KSbF6 (R-3) was studied in ML-HSE, where its estimated E_gap equals 7.84 eV.

Within ML-HSE, Ca2SiS4 (Pnma, No. 62) is found to have an estimated E_gap of 4.24 eV.

Within ML-HSE, KNaSbF5 (P-4, No. 81) is found to have an estimated E_gap of 6.06 eV.

WZr2ZnO8 (P21, No. 4) was studied in ML-HSE, where its estimated E_gap equals 4.46 eV.